Formula & Method & Remark & Band offset VBM(film) − VBM(substrate) [eV] \\
\hline
rhombohedral RbHoSe$_2$(0001)/trigonal HfS$_2$(0001) heterojunction & ML-r2SCAN+rVV10 with HSE06 band edges & 4f levels left out & 1.49 \\
cubic antiperovskite Sr$_3$BiN(100)/orthorhombic Sn$_2$S$_3$(001) heterojunction & ML-r2SCAN+rVV10 with HSE06 band edges & - & 0.81 \\
cubic MgAl$_2$O$_4$(100)/hexagonal BN(0001) heterojunction & ML-r2SCAN+rVV10 with HSE06 band edges & - & -2.44 \\
tetragonal Th$_2$N$_2$Te(103)/rhombohedral Al$_2$O$_3$(11$\bar{2}$3) heterojunction & ML-r2SCAN+rVV10 with HSE06 band edges & - & 3.55 \\
rhombohedral YOF(0001)/kesterite-type Cu$_2$ZnSnS$_4$(001) heterojunction, coincidence cell 2 & ML-r2SCAN+rVV10 with HSE06 band edges & - & -2.61 \\
cubic InSb(111)A/monoclinic As$_2$Se$_3$(010) heterojunction & ML-r2SCAN+rVV10 with HSE06 band edges & - & 1.23 \\
orthorhombic AlGaN$_2$(100) [wurtzite (11-20)]/tetragonal SnO(001) heterojunction & ML-r2SCAN+rVV10 with HSE06 band edges & - & -1.60 \\
ZnSe (110) (F-43m) on a K2PtCl6 (110) (Fm-3m) substrate & ML-r2SCAN+rVV10 with HSE06 band edges & - & 2.01 \\
rhombohedral KYS$_2$(0001)/trigonal CaMg$_2$Bi$_2$(0001) heterojunction, coincidence cell 2 & ML-r2SCAN+rVV10 with HSE06 band edges & - & -0.54 \\
cubic CdTe(110)/cubic Rb$_3$AuO(110) heterojunction & ML-r2SCAN+rVV10 with HSE06 band edges & - & -1.04 \\
rhombohedral CrBr$_3$(0001)/cubic CaS(100) heterojunction & ML-r2SCAN+rVV10 with HSE06 band edges & - & -1.78 \\
B1 NaI(100)/cubic GaSb(110) heterojunction & ML-r2SCAN+rVV10 with HSE06 band edges & - & -2.08 \\
tetragonal CuAlS$_2$(110)/cubic GaAs(110) heterojunction & ML-r2SCAN+rVV10 with HSE06 band edges & - & -0.96 \\
I41/amd ScVO4(101) on Pn-3m Cu2O(111) & ML-r2SCAN+rVV10 with HSE06 band edges & - & -2.75 \\
tetragonal ZnSiAs$_2$(101)/cubic BaSnO$_3$(110) heterojunction & ML-r2SCAN+rVV10 with HSE06 band edges & - & 2.68 \\
tetragonal CdZnTe$_2$(112) [zincblende (110)]/rhombohedral Bi$_4$Te$_3$(10$\bar{1}$4) heterojunction & ML-r2SCAN+rVV10 with HSE06 band edges & - & -0.64 \\
orthorhombic MoO$_3$(100)/rhombohedral SrCN$_2$(01$\bar{1}$2) heterojunction & ML-r2SCAN+rVV10 with HSE06 band edges & - & -2.52 \\
cubic LiCl(100)/trigonal SrMg$_2$Sb$_2$(0001) heterojunction & ML-r2SCAN+rVV10 with HSE06 band edges & - & -4.50 \\
Fm-3m K2O(111) on Fm-3m PbS(100) & ML-r2SCAN+rVV10 with HSE06 band edges & - & 0.29 \\
cubic ScPtSb(100)/orthorhombic SnWO$_4$(010) heterojunction & ML-r2SCAN+rVV10 with HSE06 band edges & - & 1.85 \\
Fm-3m NaBr(100) on P4/nmm BaHfN2(001) & ML-r2SCAN+rVV10 with HSE06 band edges & - & -2.68 \\
Tl2PtCl6 (111) (Fm-3m) on a ZrSiO4 (100) (I41/amd) substrate & ML-r2SCAN+rVV10 with HSE06 band edges & - & 1.33 \\
F-43m GaSb(110) on P42/mnm TiO2(101) & ML-r2SCAN+rVV10 with HSE06 band edges & - & 2.85 \\
Fm-3m ZrO2(111) on Pnma GdScO3(100) & ML-r2SCAN+rVV10 with HSE06 band edges & 4f levels left out & 0.17 \\
cubic BaO(100)/tetragonal Ba$_2$SnO$_4$(001) heterojunction & ML-r2SCAN+rVV10 with HSE06 band edges & - & 0.85 \\
P-6m2 InSe(0001) on P63/m Si3N4(0001) & ML-r2SCAN+rVV10 with HSE06 band edges & - & -0.06 \\
B1 MgO(100)/orthorhombic InI(001) heterojunction & ML-r2SCAN+rVV10 with HSE06 band edges & - & -1.62 \\
hexagonal Nd$_2$O$_3$(01$\bar{1}$1)/cubic Cu$_3$NbSe$_4$(100) heterojunction & ML-r2SCAN+rVV10 with HSE06 band edges & 4f levels left out & -1.23 \\
hexagonal MoSe$_2$(0001)/monoclinic HfS$_3$(001) heterojunction & ML-r2SCAN+rVV10 with HSE06 band edges & - & 1.26 \\
tetragonal Ba$_3$TiS$_5$(001)/tetragonal CuAlSe$_2$(101) heterojunction & ML-r2SCAN+rVV10 with HSE06 band edges & - & -0.05 \\
cubic HfPdSn(100)/tetragonal ZnGa$_2$Te$_4$(001) heterojunction & ML-r2SCAN+rVV10 with HSE06 band edges & - & 0.56 \\
cubic SiGe(110)/orthorhombic Ca$_2$Si(100) heterojunction & ML-r2SCAN+rVV10 with HSE06 band edges & - & 0.13 \\